Approximate values from a learned model for materials that may not exist.

ML-r2SCAN and HSE06 run on CaPuO4 in C2/m, monoclinic finished: electronic part of the polarisability (αel) = 11.2 Å³ per formula unit
ML-DFT-HSE06 run on GaVO3 in Pnma, orthorhombic finished: electronic part of the polarisability (αel) = 6.33 Å³ per formula unit
ML-DFT-HSE06 run on CdSb2H4F16 in P-1 finished: electronic part of the polarisability (αel) = 16.3 Å³ per formula unit
ML-DFT-HSE06 run on Ba2SrC6O6N6 in R-3 finished: electronic part of the polarisability (αel) = 25.4 Å³ per formula unit
ML-r2SCAN and r2SCAN+rVV10 run on HgBr2 in Ibam, orthorhombic finished: electronic part of the polarisability (αel) = 11.9 Å³ per formula unit
ML-DFT-HSE06 run on Nb3Si(PS4)6 in R3, rhombohedral finished: electronic part of the polarisability (αel) = 85 Å³ per formula unit
ML-DFT-HSE06 run on SrCa3Te4 in P63/mmc finished: electronic part of the polarisability (αel) = 40.1 Å³ per formula unit
ML-DFT-HSE06 run on Pb2CuUO6 in Pna21, orthorhombic finished: electronic part of the polarisability (αel) = 20.7 Å³ per formula unit
ML-DFT-HSE06 run on CaSiO2 in P21/m finished: electronic part of the polarisability (αel) = 7.4 Å³ per formula unit
ML-DFT-r2SCAN run on SbMo2WAuO11 in C2/c, monoclinic finished: electronic part of the polarisability (αel) = 32.6 Å³ per formula unit
ML-DFT-r2SCAN run on MgSiB6 in Cmce, orthorhombic finished: electronic part of the polarisability (αel) = 12.0 Å³ per formula unit
ML-DFT-HSE06 run on KMgAsS4 in I-4, tetragonal finished: electronic part of the polarisability (αel) = 21.3 Å³ per formula unit
ML-DFT-HSE06 run on Mn2O3(SO4) in Pmn21 finished: electronic part of the polarisability (αel) = 13.8 Å³ per formula unit
ML-r2SCAN+U and HSE06 run on Cu4Ti3O8 in P2/m, monoclinic finished: electronic part of the polarisability (αel) = 25.7 Å³ per formula unit
ML-DFT-HSE06 run on Ga8Te9Se5 in P-1, triclinic finished: electronic part of the polarisability (αel) = 85 Å³ per formula unit
ML-DFT-HSE06 run on Cs2GeSe3 in Immm, orthorhombic finished: electronic part of the polarisability (αel) = 26.8 Å³ per formula unit
ML-r2SCAN+U and HSE06 run on Cu2MnO3 in P4/mnc, tetragonal finished: electronic part of the polarisability (αel) = 9.6 Å³ per formula unit
ML-DFT-HSE06 run on Ir(SCN)2 in C2/m, monoclinic finished: electronic part of the polarisability (αel) = 15.9 Å³ per formula unit
ML-r2SCAN and r2SCAN+rVV10 run on MgCdHg2Se4 in I-42m finished: electronic part of the polarisability (αel) = 36.2 Å³ per formula unit
ML-DFT-HSE06 run on Sr2Ag2TeSF2 in P4mm, tetragonal finished: electronic part of the polarisability (αel) = 22.0 Å³ per formula unit
ML-r2SCAN and HSE06 run on Na2CuF4 in P21/c finished: electronic part of the polarisability (αel) = 4.96 Å³ per formula unit
ML-DFT-HSE06 run on Sr2YVGe2O10 in Cmc21, orthorhombic finished: electronic part of the polarisability (αel) = 23.6 Å³ per formula unit
ML-DFT-HSE06 run on Ca3(TlO3)As in P63/mmc, hexagonal finished: electronic part of the polarisability (αel) = 22.3 Å³ per formula unit
ML-DFT-r2SCAN run on apatite-type Sr5(VO4)3Br finished: electronic part of the polarisability (αel) = 37.2 Å³ per formula unit